amorphous Hf35Zr24Al21Ti20 oxide was studied in ML-r2SCAN+rVV10 (remark: a learned potential made the glass), where its formation energy relative to the pure elements equals -3.5 eV atom⁻¹.

copper-aluminum-barium amorphous alloy (45 at.% Cu, 31 at.% Al and 24 at.% Ba) was studied in ML-r2SCAN meta-GGA (remark: a learned potential made the glass), where its formation energy relative to the pure elements equals -0.1 eV atom⁻¹.

amorphous Co40Fe27B25Sc8 was studied in ML-r2SCAN meta-GGA (remark: a learned potential made the glass), where its formation energy relative to the pure elements equals -0.1 eV atom⁻¹.

amorphous germanium-tellurium-selenium (32 at.% Ge, 44 at.% Te and 24 at.% Se) was studied in ML-r2SCAN+rVV10 (remark: a learned potential made the glass), where its formation energy relative to the pure elements equals 0.0 eV atom⁻¹.